Surrogate-model predictions

Task: estimate the ML-predicted r²SCAN+rVV10 result for Pnma NaMgF3(001) on P-4m2 Ga2AsP(112) [zincblende (110)].
Answer: work of separation 0.84 J/m²

Task: estimate the ML-predicted r²SCAN+rVV10 result for a film of Ho(0001) on W2C(101).
Answer: work of separation 4.2 J/m²